# Predictions of a model fitted to DFT for materials that may not exist

| crystal | symmetry | functional | result |
|---|---|---|---|
| TaTi2O6 | P-421m | ML-r2SCAN+U | ΔHf -3.3 eV/atom |
| (311)-oriented spinel Co2GeO4 surface | - | ML-r2SCAN+U | γ_surf 1.4 J m-2 |